A fitted model's guesses for materials that may not exist (not simulated directly):

With ML-r2SCAN, we obtain for the largely disordered WNi–amorphous alumina interface, interfacial oxygen 7 nm⁻² (remark: a learned potential made the glass; this method failed a lab check) a gate electrode EWF of 5.0 eV.

With ML-r2SCAN+rVV10, we obtain for amorphous Nb11.7Hf9.9Ta8.4O70 (remark: a learned potential made the glass) a dens. of 6.6 g/cm3.

With ML-r2SCAN with HSE06's shift, we obtain for amorphous Zr62Ba21Ta17 oxide (remark: a learned potential made the glass; this method failed a lab check) an estimated Tauc gap energy E_T of 5.1 eV.

Calculations on Hf6RuAs2(11-22) in P-62m with ML-r2SCAN yield a surface formation energy of 1.8 J/m^2.

Calculations on Ba2Rh2Al in I-42m with ML-r2SCAN yield a plasma frequency of 2.9 eV.

With ML-HSE06 + spin-orbit coupling, we obtain for InAs0.0625P0.9375/GaAs0.625Sb0.375, coherently strained to (110)-oriented AlAs (remark: this method failed a lab check) a conduction band lineup (GaAs0.625Sb0.375 measured from InAs0.0625P0.9375) of 0.2 eV.

With ML-r2SCAN with HSE06 band edges, we obtain for Bi(Ba) in K2Ba5Bi2B2O12 in R32 (remark: further charges may be stable) a charge-state transition level (0/+) referenced to the VBM of 2.5 eV.

Calculations on SrMgZn2F8(041) in Cmmm (from the bulk band edges) with ML-HSE06 yield an ionization potential (IP) of 9.4 eV.